Neural-network predictions for materials that may not exist.

When Ge$_{8}$H$_{9}$NOS (P-1) is calculated with ML-r²SCAN+rVV10 shifted to the HSE06 gap, the lowest photon energy with direct absorption coefficient α$_{dir}$ ≥ 10 μm⁻¹ is 2.89 eV.